These calculated values have been blurred a little, so none is exact

crystal & case & functional & remark & -1/-3 ionization level above the VBM [eV] \\
\hline
monoclinic HfO2 & Sn at a site normally held by Hf next to the Cu interstitial & approximate HSE06 & some electrons of Sn_Hf–Cu_i(-3) may be the host's own; the host may rearrange around Sn_Hf–Cu_i(-3) & 5.51 \\